Estimated by a model fitted to DFT

Compound; Functional; Remark; Interfacial work of separation [J/m2]
P-3m1 Ti2O(0001) on R-3 CrGeTe3(0001); ML-predicted r2SCAN+rVV10; this method failed a lab check: work of separation; 2.2